These calculated values have been blurred a little, so none is exact.

For the C-doped Ru (11-24) GB (interstitial site 1), the E_seg per defect expected from approximate DFT (r2SCAN) is -1.51 eV.
The approximate r2SCAN (VASP, on a learned potential's structure, cutoff ev: 450, mesh ang: 32, semicore: True) data give the E_seg per defect for a Σ3(112) W grain boundary co-doped with H at interstitial position 3 and Si on the small-volume W site as about 0.0 eV.
The E_seg per defect that approximate HSE06 (Ansatz, on a learned potential's structure, coarse mesh) assigns to a Σ19(331) Rh grain boundary with S at interstitial site 1 and N at the loose substitutional site is about -1.01 eV.
For a Σ27(115) grain boundary in Cu with C in hole 1 and S for its roomy atom and its tight atom taken out, the E_seg per defect expected from approximate DFT (r2SCAN) is -0.47 eV.
[approximate LDA (VASP, on a learned potential's structure, mesh ang: 32)] The E_seg per defect for a (31-40) grain boundary in Ru with S in hole 1 is -2.23 eV.
For the E_seg per defect of a (11-23) grain boundary in Ru with B in hole 1, approximate DFT (r2SCAN) yields -2.4 eV.
For the Mo Σ3(112) GB with interstitial S at site 2 and substitutional S at the loose site in a 3× supercell, the E_seg per defect expected from approximate DFT (r2SCAN) is -1.2 eV.
Applied to a Σ7(123) grain boundary in Rh with H at interstitial site 1, S at interstitial site 3, substitutional H at the loose site and substitutional P at the tight site, approximate r2SCAN (VASP, on a learned potential's structure, coarse mesh, grain ang: 13, relaxed ang: 9) gives the E_seg per defect as about -0.7 eV.
